Surrogate-model predictions

[estimated HSE06] 3C-SiC (F-43m), N_i defect and one Te atom in place of a host Si atom side by side: charge-conserving binding energy for Te_Si(+2) + N_i(-1) → Te_Si–N_i(+1) = 1.2 eV
[estimated r2SCAN] monoclinic HfO2, Y on Hf moving with a neighbouring V_Hf in the -5 charge state: migration energy = 2.74 eV